# A fitted model's guesses for materials that may not exist

1. silver nickel oxide (No. 194): ML-HSE06 (remark: without LO-TO splitting) highest-frequency Γ mode without LO–TO splitting 644 1/cm
2. Al4GeO8 (P21): ML-HSE06 (remark: without LO-TO splitting) highest-frequency Γ mode without LO–TO splitting 948 1/cm
3. sodium cobalt oxide (No. 166): ML-r²SCAN+U (remark: without LO-TO splitting) highest-frequency Γ mode without LO–TO splitting 611 1/cm
4. PdCoF₅·2H₂O (No. 74): ML-r²SCAN+U (remark: without LO-TO splitting) highest-frequency Γ mode without LO–TO splitting 3775 1/cm
5. Fe11O16 (P63mc): ML-r²SCAN+U (remark: without LO-TO splitting) highest-frequency Γ mode without LO–TO splitting 704 1/cm
6. KErP2S7 (P21/c): ML-r²SCANh (remark: without LO-TO splitting) highest-frequency Γ mode without LO–TO splitting 649 1/cm
7. CaScAlSiO6 (P21/c): ML-r2SCAN (remark: without LO-TO splitting) highest-frequency Γ mode without LO–TO splitting 1025 1/cm
8. Al3 Ba10 Fe2 O30 Ta5 (No. 166): ML-r²SCAN+rVV10 (remark: without LO-TO splitting) highest-frequency Γ mode without LO–TO splitting 865 1/cm